Estimates for ideal, clean interfaces

1. Pm-3m SrHg(100) on I41md TaAs(103): ML-predicted r²SCAN+rVV10 work of separation W_sep 1.76 J m-2
2. P3121 IrGe4(0001) on F-43m GaN(111)A: ML-predicted r²SCAN+rVV10 (remark: this method failed a lab check: work of separation) work of separation W_sep 2.86 J m-2
3. cubic tantalum nitride (100)/hexagonal Ta3AlC2 (0001): ML-predicted r²SCAN+rVV10 work of separation W_sep 3.9 J m-2
4. orthorhombic dinickel germanide (100)/hafnium oxide (010) [Pbca]: ML-predicted r²SCAN+rVV10 (remark: this method failed a lab check: work of separation) work of separation W_sep 1.35 J m-2
5. orthorhombic nickel monosilicide (111)/orthorhombic LiC (101): ML-predicted r²SCAN+rVV10 (remark: this method failed a lab check: work of separation) work of separation W_sep 1.29 J m-2
6. L12 NbRh3 (110)/cubic lanthanum dihydride (110): ML-predicted r²SCAN+rVV10 work of separation W_sep 3.51 J m-2
7. I4/mcm CoSn2(110) on Pm-3m ThTe(100): ML-predicted r²SCAN+rVV10 work of separation W_sep 3.36 J m-2
8. B2 YAg (100)/cubic potassium magnesium fluoride (100): ML-predicted r²SCAN+rVV10 (remark: this method failed a lab check: work of separation) work of separation W_sep 0.75 J m-2
9. cubic Ca3BiN (110)/tetragonal lanthanum oxyfluoride (001): ML-predicted r²SCAN+rVV10 work of separation W_sep 0.86 J m-2
10. cubic LuMg (110)/monoclinic barium bismuthate (111): ML-predicted r²SCAN+rVV10 (remark: this method failed a lab check: work of separation) work of separation W_sep 5.1 J m-2
11. hexagonal manganese arsenide (10-10)/PbFCl-type barium hydride bromide (001): ML-predicted r²SCAN+rVV10 (remark: this method failed a lab check: work of separation) work of separation W_sep 0.23 J m-2
12. trigonal Ni2In3 (01-11)/rock-salt protactinium nitride (100): ML-predicted r²SCAN+rVV10 work of separation W_sep 1.82 J m-2
13. tetragonal titanium hydride (101)/orthorhombic hafnium monosilicide (110): ML-predicted r²SCAN+rVV10 work of separation W_sep 2.12 J m-2
14. orthorhombic Pd7Se4 (010)/hexagonal CaIn2P2 (0001): ML-predicted r²SCAN+rVV10 (remark: this method failed a lab check: work of separation) work of separation W_sep 2.2 J m-2
15. Pm-3n V3Ge(110) on P42/mnm SnO2(100): ML-predicted r²SCAN+rVV10 (remark: this method failed a lab check: work of separation) work of separation W_sep 4.75 J m-2
16. hexagonal titanium (0001)/cubic lanthanum tristannide (111): ML-predicted r²SCAN+rVV10 work of separation W_sep 2.76 J m-2